crystal; functional; remark; static relative permittivity
a-Al21As5Se74; ML-r²SCAN; a learned potential made the glass; 9.2
a-Si73N8H19 (density 1.966 g/cm³); ML-r²SCAN; a learned potential made the glass; 12.0
amorphous 70.1SiO2-20.8B2O3-9.1P2O5 (mol%); ML-r²SCAN; a learned potential made the glass; 3.81
amorphous Si58Na31Al11 oxide; ML-r²SCAN; a learned potential made the glass; 5.49
amorphous Ge59Co21Bi20 oxide; ML-r²SCAN; a learned potential made the glass; 10.6
amorphous Si69Ta31 oxynitride with 52% N; ML-r²SCAN; a learned potential made the glass; 10.5
amorphous 79HfO2-21SiO2 (mol%); ML-r²SCAN; a learned potential made the glass; 14.9
amorphous Te62Si32As6 oxide; ML-r²SCAN; a learned potential made the glass; 13.5
amorphous In55Ga33Al12 oxide; ML-r²SCAN; a learned potential made the glass; 13.8
amorphous 24.5In2O3-39.5SnO2-24.5BaO-11.6Ga2O3 (mol%); ML-r²SCAN; a learned potential made the glass; 14.2
a-Si45N26H29 (density 2.495 g/cm³); ML-r²SCAN; a learned potential made the glass; 10.2
amorphous 52.7La2O3-29ZrO2-18.3SnO2 (mol%); ML-r²SCAN; a learned potential made the glass; 24.3
a-Si0.72Al0.28O1.399N0.307; ML-r²SCAN; a learned potential made the glass; 5.61
amorphous W24Sb28Se32Te16; ML-r²SCAN; a learned potential made the glass; 22.9
amorphous 52.9SiO2-20.6La2O3-15.4Nb2O5-11Bi2O3 (mol%); ML-r²SCAN; a learned potential made the glass; 15.9
amorphous Cu48Bi35Nb17 oxide; ML-r²SCAN; a learned potential made the glass; 23.0
amorphous 55.2SiO2-22.7Y2O3-22.1ZrO2 (mol%); ML-r²SCAN; a learned potential made the glass; 11.9
amorphous 77Al2O3-23In2O3 (mol%); ML-r²SCAN; a learned potential made the glass; 10.2
amorphous Pt49Pb47Lu4 oxide; ML-r²SCAN; a learned potential made the glass; 17.2
a-In0.78B0.22O1.036N0.309; ML-r²SCAN; a learned potential made the glass; 16.8
a-Si20Ge36Te44; ML-r²SCAN; a learned potential made the glass; 20.1
a-Al0.56Si0.25La0.19O0.65N0.65; ML-r²SCAN; a learned potential made the glass; 12.9
amorphous 64Al2O3-36La2O3 (mol%); ML-r²SCAN; a learned potential made the glass; 14.6
amorphous Ge24Si49S27; ML-r²SCAN; a learned potential made the glass; 13.2
amorphous 91.9HfO2-8.1Lu2O3 (mol%); ML-r²SCAN; a learned potential made the glass; 18.5
a-Si0.47Al0.37Ca0.16O0.97N0.457; ML-r²SCAN; a learned potential made the glass; 8.5
amorphous 51SnO2-30.6ZnO-16.3HfO2-2Ga2O3 (mol%); ML-r²SCAN; a learned potential made the glass; 15.3
amorphous In44Sn39Ga17 oxide; ML-r²SCAN; a learned potential made the glass; 15.0
a-As61Se25Te14; ML-r²SCAN; a learned potential made the glass; 15.5
a-As53Ge22Se25; ML-r²SCAN; a learned potential made the glass; 14.8
a-Ge33Se33S22Te12; ML-r²SCAN; a learned potential made the glass; 9.5
amorphous 90BaO-10HfO2 (mol%); ML-r²SCAN; a learned potential made the glass; 17.6